# Predictions of a model fitted to DFT (not first-principles results)

ML-r2SCAN+rVV10 predicts that monolayer h-BN on TiSe2 has an ideal work of separation (unrelaxed) of 0.26 J m-2. ML-r2SCAN predicts that the (001) surface of Ga5Bi (space group C2/m) has an E_vac − EF of 4.15 eV.